| formula | symmetry | case | method | remark | result |
|---|---|---|---|---|---|
| ZnCdTe (6.25% Zn)/MgTe grown on ZnS(001) | - | - | ML-HSE06 with spin–orbit coupling | this method failed a lab check | VBM of Zn0.0625Cd0.9375Te relative to MgTe 0.77 eV |
| triclinic GaAl2VN4 | P-1 | - | ML-r²SCAN | - | high-frequency dielectric constant ε∞ (r2SCAN) 7.69 |
| crystalline VC on amorphous HfO2 | - | - | ML-r²SCAN | a learned potential made the glass; this method failed a lab check | effective metal work function 4.51 eV |
| tetragonal Ca2NiCu3Zn4 | P-4m2 | - | ML-r²SCAN | - | predicted band gap 0.00 eV |
| hexagonal Eu3Cu8Sn4 | P6_3mc | (11-20) facet | ML-r²SCAN | - | WF 3.43 eV |
| orthorhombic Al2In4Ga3As9 | Pnma | - | ML-r²SCAN+rVV10 | - | CBM effective mass 0.074 m_e |
| orthorhombic Co3Ga2Zn2 | Immm | (100) facet | ML-r²SCAN+rVV10 | - | WF 4.65 eV |
| a-Si17.2Ta12.2Sc4.4O55.6N10.6 | - | - | an ML model of a learned potential | - | ρ 4.52 g/cc |
| trigonal GaSiSe | P3m1 | - | ML-r²SCAN+D4 | - | predicted band gap 1.31 eV |
| monoclinic K2ThMo3O12 | C2/c | - | ML-r²SCAN | - | formation energy per atom -2.57 eV/atom |
| cubic scandium(III) nitride | Fm-3m | nitrogen self-interstitial (N_i) | ML-DD-RSH-CAM | further charges may be stable | (-/0) thermodynamic transition level above the valence band edge 0.80 eV |
| orthorhombic LiGdMnO3 | Pbcn | - | ML-r²SCAN | - | hole effective mass mh* 7.3 m_e |
| monoclinic Ba4PdPt | C2/m | - | ML-r²SCAN | - | compression modulus 14.4 GPa |
| amorphous Mg54Si33Sr13 oxide | - | - | ML-r²SCAN | a learned potential made the glass | predicted Eg (with band tails) 4.10 eV |
| hexagonal Pr2GeTe | P6_3/mmc | - | ML-r²SCAN+rVV10 | - | shear modulus μ 35.8 GPa |
| ZnSSe (50% Se)/GaAsP (68.75% P) grown on GaAs(001) | - | - | ML-HSE06 with spin–orbit coupling | this method failed a lab check | VBM of ZnS0.5Se0.5 relative to GaAs0.3125P0.6875 -0.88 eV |
| monoclinic Na2BiScTe4 | P2/m | - | ML-r²SCAN and r²SCAN+rVV10 | - | static dielectric constant ε0 27.7 |
| InGaSb (87.5% In)/InAlSb (81.25% In) grown on InSb(110) | - | - | ML-HSE06 with spin–orbit coupling | this method failed a lab check | VBM of In0.875Ga0.125Sb relative to In0.8125Al0.1875Sb 0.08 eV |
| amorphous arsenic-antimony-tellurium-selenium (34 at.% As, 9 at.% Sb, 49 at.% Te and 8 at.% Se) | - | - | ML-r²SCAN | a learned potential made the glass | low-frequency dielectric constant 27.2 |
| monoclinic SrCuBiOTe2 | P2_1/m | copper vacancy (V_Cu) diffusion, ion charge: 1, path: the easiest | ML-r²SCAN on a learned potential's paths | - | migration energy ΔEm 0.37 eV |
| 3C-SiC covered by a-Hf0.8Sc0.2O1.9 | - | - | ML-r²SCAN with hybrid band edges | a learned potential made the glass; this method failed a lab check | conduction-edge offset (Hf0.8Sc0.2O1.9 relative to 3C-SiC) 2.48 eV |
| cubic Mg3BaTe4 | P-43m | (100) facet, from the bulk band edges | ML-HSE06 | - | VBM depth below vacuum 6.44 eV |
| orthorhombic GeAsO | Pnna | (001) facet, from the bulk band edges | ML-HSE06 | - | VBM depth below vacuum 6.54 eV |
| Ru2Np3B10 | P-6m2 | - | ML-r²SCAN | - | shear modulus μ 174 GPa |